Surrogate-model predictions

Crystal  Theory  Remark  Work of separation [J/m^2]
K-terminated KMgF3(001)/Cu(111) interface  estimated r2SCAN+rVV10  this method failed a lab check: a work of adhesion's change between two substrates  0.3
TiSi2(021) [Cmcm]/SiGe(110) junction  estimated r2SCAN+rVV10  this method failed a lab check: work of separation  2
Tl(0001) on AlF3(10−10) (rhombohedral trifluoride structure)  estimated r2SCAN+rVV10  this method failed a lab check: a work of adhesion's change between two substrates  0.3
VTc(100)/CaGeN2(001) junction  estimated r2SCAN+rVV10  this method failed a lab check: work of separation  3.1
P63/mcm Sc5Ge3(10-10) on Immm CsS(011)  estimated r2SCAN+rVV10  this method failed a lab check: work of separation  1.8